Values estimated by a neural network

| compound | method | remark | electron barrier from the first layer into the second [eV] |
|---|---|---|---|
| Ge/Zn₀.₃₇₅Mg₀.₆₂₅S₀.₄₃₇₅Se₀.₅₆₂₅ heterojunction on GaAs(110) | ML-HSE06+SOC | this method failed a lab check | 0.24 |
| Zn₀.₉₃₇₅Cd₀.₀₆₂₅O/Al₀.₈₇₅In₀.₁₂₅N heterojunction on AlN(0001) | ML-HSE06+SOC | this method failed a lab check | 1.18 |
| Ga₀.₆₂₅Al₀.₃₇₅Sb/Al₀.₅In₀.₅As heterojunction on InAs₀.₅P₀.₅(001) | ML-HSE06+SOC | this method failed a lab check | -0.58 |
| In₀.₈₁₂₅Al₀.₁₈₇₅As₀.₃₁₂₅P₀.₆₈₇₅/GaSb₀.₆₈₇₅As₀.₃₁₂₅ heterojunction on InP(001) | ML-HSE06+SOC | this method failed a lab check | 0.17 |
| Ga₀.₇₅Al₀.₂₅N/Mg₀.₃₁₂₅Cd₀.₀₆₂₅Zn₀.₆₂₅O heterojunction on Al₀.₁₈₇₅Ga₀.₈₁₂₅N(0001) | ML-HSE06+SOC | this method failed a lab check | -0.45 |
| In0.8125Ga0.1875As/In0.0625Al0.3125Ga0.625As0.125Sb0.875 on In0.75Al0.25As(001) | ML-HSE06+SOC | this method failed a lab check | 1.10 |
| Ge/Si0.53125Ge0.46875 on Si0.5Ge0.5(001) | ML-HSE06+SOC | this method failed a lab check | -0.27 |
| GaAs/In₀.₁₂₅Ga₀.₈₇₅As₀.₈₁₂₅Sb₀.₁₈₇₅ heterojunction on InP(001) | ML-HSE06+SOC | this method failed a lab check | -0.05 |